ML estimates for known or invented materials (not simulated directly)

Calculations on ScInS₃ (Pnma) (at 300 kelvin) with ML-r²SCAN+rVV10 yield an isotopically pure lattice thermal conductivity of 3.4 W m⁻¹ K⁻¹.